# A fitted model's guesses for known or invented materials (not calculations)

Calculations on monoclinic LiTl5Cl6 [C2/m] with ML-r2SCAN+rVV10 shifted to the HSE06 gap yield a photon energy at which the direct absorption coefficient reaches 1 μm⁻¹ of 3.4 eV.